These calculated values have been blurred a little, so none is exact.

The approximate r²SCAN impurity segregation energy (interface minus bulk AlAs) for Zn_Al or Zn_Ga at the AlAs/GaAs(001) interface (1.56×10¹⁴ per cm²) is -0.21 eV.
The approximate HSE value of the interfacial segregation energy (Si bulk reference) for Tl incorporated on Ge or Si sites at the boundary between the Si0.5Ge0.5 layer and the underlying Si(110) (1.19×10¹⁴ per cm²) (remark: the alloy is an ordered stand-in) is -0.3 eV.
The entry for As_N at the AlN/GaN(0001) interface (0.71×10¹⁴ per cm²) records the approximate r²SCAN impurity segregation energy (interface minus bulk GaN) as -0.1 eV.
The approximate r²SCAN result for the interfacial segregation energy (Si bulk reference) of the Si-on-Si0.75Ge0.25(001) heterojunction with As incorporated on an interfacial Ge or Si lattice site (0.83×10¹⁴ per cm²) (remark: the alloy is an ordered stand-in) is about 0.0 eV.
The table lists the approximate r²SCAN impurity segregation energy (interface minus bulk In0.25Ga0.75N) for Se in place of N at the interface of In0.25Ga0.75N on GaN(0001) (2.85×10¹⁴ per cm²) as -0.2 eV.
